Estimated by a model fitted to DFT

Compound	Functional	Remark	Work of separation (WoS) [J m⁻²]
L12 NbIr3 (100)/hexagonal MnAs (10-10)	ML-estimated r²SCAN+rVV10	-	3.34
I41/amd Mo2N(001) on P63/mmc Cd(10-11)	ML-estimated r²SCAN+rVV10	-	2.19
rutile RuO2 (110)/monoclinic Ni3Sn4 (001)	ML-estimated r²SCAN+rVV10	-	1.95
I4/mmm Mn3Ga(001) on Fm-3m YH2(110)	ML-estimated r²SCAN+rVV10	-	1.99
Fm-3m PaAs(100) on R-3m Ca2AsI(10-14)	ML-estimated r²SCAN+rVV10	this method failed a lab check: work of separation	0.59
Pnnm Pd2B(010) on P-3m1 MgBe2N2(10-11)	ML-estimated r²SCAN+rVV10	this method failed a lab check: work of separation	1.04
rhombohedral IrF3 (0001)/rhombohedral NiBr2 (0001)	ML-estimated r²SCAN+rVV10	-	0.27
Pm-3m Ni3Si(110) on P63/mmc BaAgSb(10-10)	ML-estimated r²SCAN+rVV10	this method failed a lab check: work of separation	1.8
hexagonal WC (10-10)/trigonal Ti2O (10-10)	ML-estimated r²SCAN+rVV10	-	6.1
Imm2 Cu2GeTe3(101) on F-43m ZnS(111)B	ML-estimated r²SCAN+rVV10	this method failed a lab check: work of separation	0.78
tetragonal CuAl2 (211)/bcc Na (110)	ML-estimated r²SCAN+rVV10	-	1.17
F-43m DyNiSb(110) on Pnma CaTiO3(001)	ML-estimated r²SCAN+rVV10	-	1.42
Pm-3m Cu3Au(100) on P6/mmm LaZn5(10-10)	ML-estimated r²SCAN+rVV10	-	3.03
Fm-3m SrO(100) on I4/m Ba2CaWO6(001)	ML-estimated r²SCAN+rVV10	-	0.94
body-centered tetragonal In (101)/trigonal BaMg2As2 (0001)	ML-estimated r²SCAN+rVV10	this method failed a lab check: work of separation	0.78
perovskite CaSnO3 (010)/rock-salt LiF (100)	ML-estimated r²SCAN+rVV10	-	1.06
cubic Fe (110)/fcc Au (111)	ML-estimated r²SCAN+rVV10	-	3.32
hexagonal Pt2Ge (10-10)/cubic RuGe (110)	ML-estimated r²SCAN+rVV10	this method failed a lab check: work of separation	2.92
I4/m Ti4O5(101) on P4/nmm ZrS(001)	ML-estimated r²SCAN+rVV10	-	1.88
Fm-3m Ir(100) on R-3m YOF(0001)	ML-estimated r²SCAN+rVV10	this method failed a lab check: work of separation	0.47
C15 LuIr2 (110)/hexagonal Tm (10-10)	ML-estimated r²SCAN+rVV10	-	4.33
P6/mmm YGa2(0001) on Pnma Ni3B(010)	ML-estimated r²SCAN+rVV10	-	3.71
B20 PdGa (100)/M-LiTa3O8 (110)	ML-estimated r²SCAN+rVV10	this method failed a lab check: work of separation	0.56
R-3m PdCoO2(0001) on Cmcm NbB(001)	ML-estimated r²SCAN+rVV10	-	5.15
cubic Mo3Si (100)/ferroelectric orthorhombic HfO2 (100)	ML-estimated r²SCAN+rVV10	this method failed a lab check: work of separation	1.99
cubic ZrRh3 (111)/hexagonal La (0001)	ML-estimated r²SCAN+rVV10	-	3.66
tetragonal FePt (101)/hexagonal MoTe2 (0001)	ML-estimated r²SCAN+rVV10	this method failed a lab check: work of separation	1.1
trigonal IrGe4 (10-11)/cubic KCl (100)	ML-estimated r²SCAN+rVV10	this method failed a lab check: work of separation	0.32
loellingite FeAs2 (010)/orthorhombic perovskite NaMgF3 (010)	ML-estimated r²SCAN+rVV10	-	0.46
orthorhombic KNbO3 (100)/tetragonal PrOI (001)	ML-estimated r²SCAN+rVV10	-	0.22
tetragonal NbAs (101)/tetragonal Hf3Ge2 (111)	ML-estimated r²SCAN+rVV10	-	3.44
cubic Rb2TeCl6 (110)/tetragonal CuBSe2 (110)	ML-estimated r²SCAN+rVV10	-	0.31